Machine-learning estimates, not calculations

estimated r2SCAN+rVV10 gives Fm3̄m ZrN(100)/I4/mmm TiGa₃(101) a work of separation of 1.87 J/m².
estimated r2SCAN+rVV10 predicts that P6₃/m Nb₃Se₄(101̄0)/Fm3̄m ZrN(100) has a work of separation of 1.59 J/m².